According to ML-r2SCAN meta-GGA, the (310) surface plane of Cu<sub>3</sub>As (tricopper arsenide) [No. 223] has an E<sub>vac</sub> − E<sub>F</sub> of 4.68 eV.

At the ML-r2SCAN meta-GGA level, Ir3MnY2 [R-3m] shows a G of 72 GPa.